Calculated results with some random noise added

approximate DFT-HSE06 run on zinc-blende InP [F-43m], Si on In's site next to a vacancy of P finished: transition level ε(3+/2+) measured from the VBM = 0.05 eV
approximate DFT-HSE06 run on bixbyite yttrium sesquioxide, aluminum on the yttrium site (AlY) finished: transition level ε(0/-) measured from the VBM = 5.29 eV